## Mg4GaSn (space group P4/mmm), (101) surface
ML-DFT-r2SCAN results
surface energy: 0.66 J/m2